Surrogate-model predictions

formula  functional  remark  work of separation [J/m²]
Cc Ga2Se3(010)/Fd-3m C(110)  ML-r2SCAN+rVV10  -  1.16
Pm-3m Ni3Si(111)/Pa-3 PdAs2(111)  ML-r2SCAN+rVV10  -  2.76
P63/mmc Mg(10-11)/Pm-3m SrMg(110)  ML-r2SCAN+rVV10  -  1.24
Fm-3m Pt(100) on P63/mmc K3P(10-10)  ML-r2SCAN+rVV10  this method failed a lab check: work of separation  1.16
P6/mmm TiB2(10-12)/F-43m BeSe(110)  ML-r2SCAN+rVV10  this method failed a lab check: work of separation  1.63
I-42m Cu2CdGeSe4(001)/I-4 ZnGa2Te4(001)  ML-r2SCAN+rVV10  -  0.68
Fd-3m LaMg2(110)/P6/mmm TaB2(10-11)  ML-r2SCAN+rVV10  -  2.66
Pm-3m YMg(110)/P63/mmc Pt2B(10-10)  ML-r2SCAN+rVV10  -  3.83